Rough figures, taken from calculations and perturbed at random

compound  symmetry  system  functional  remark  result
alpha-Al2O3  R-3c  Zn on Al's site next to Zr on Al's site  approximate HSE06 hybrid DFT  Zn_Al–Zr_Al(-3) has rearranged away from the named sites; some electrons of Zn_Al–Zr_Al(-3) may be the host's own  trap level Et − Ev (-1/-3) 7.61 eV
monoclinic HfO₂  P2₁/c, #14  N_O–La_Hf center  approximate HSE06 hybrid DFT  La_Hf–N_O(+1) has rearranged away from the named sites; the host may rearrange around La_Hf–N_O(+1); La_Hf–N_O(0) has rearranged away from the named sites; the host may rearrange around La_Hf–N_O(0)  trap level Et − Ev (+1/0) 2.34 eV